| formula | theory | remark | result |
|---|---|---|---|
| Fe₂B/Si (110), with Ca segregated at the interface | ML-r2SCAN | - | areal energy density of the interface 1.66 J/m² |
| glassy N₃₃Si₆₇ (2.391 g/cc) | ML-r²SCAN+rVV10 | a learned potential made the glass | formation energy -0.42 eV/atom |